Rough figures, taken from calculations and perturbed at random

compound; system; theory; remark; (+1/-1) transition level above the valence band [eV]
monoclinic hafnia; Li–Sr defect pair (Li_i–Sr_Hf); approximate HSE06; the host may rearrange around Sr_Hf–Li_i(+1); 0.83